Surrogate-model predictions

surrogate r2SCAN+rVV10 gives the NbIr(110)/manganese arsenide (10$\bar{1}$0) interface a work of interfacial separation of 3.05 J m⁻².
surrogate r2SCAN+rVV10 gives P-6m2 TaN(10-10) on Cm AlGa3N4(010) [wurtzite (11-20)] (remark: this method failed a lab check: work of separation) a work of interfacial separation of 1.14 J m⁻².